Neural-network predictions.

MgY on Ge(111) / ML-DFT (r2SCAN) / interface energy -1.68 J/m²